Estimated by a model fitted to DFT

monoclinic HfO2, first-neighbour pair formed by one Ni atom in an interstitial position and Ba on the Hf sublattice
functional: surrogate HSE06
remark: shallow levels aren't counted
depth of the -1/-2 level below the CBM: 1.97 eV

4H-SiC, B on C's site next to F on C's site
functional: ML-estimated HSE06
remark: shallow levels aren't counted
transition level for +2/0 relative to the VBM: 1.41 eV

wurtzite GaN, substitutional P on the Ga site directly beside a single S atom replacing N
functional: ML-predicted HSE06
stabilization energy of the pair in P_Ga(0) + S_N(+1) → P_Ga–S_N(+1): 0.91 eV

θ-Al2O3 [C2/m], nearest-neighbor pair of a Ga atom occupying an Al site and B in place of one Al atom
functional: surrogate HSE06
binding energy (positive if they attract) (B_Al(0) + Ga_Al(0) → B_Al–Ga_Al(0)): 0.03 eV

silicon, single Si vacancy adjacent to the Cu interstitial
functional: surrogate HSE06
binding energy for all-neutral constituents: 2.01 eV

diamond, Cl_C-Sb_C complex
functional: ML-predicted HSE06
remark: shallow levels aren't counted
ε(-1/-2) − E_V: 5.23 eV

alpha-quartz SiO2, first-neighbour pair formed by S substituting for O and Hf occupying one Si site
functional: ML-HSE06
charge-conserving binding energy for Hf_Si(0) + S_O(0) → Hf_Si–S_O(0): 0.08 eV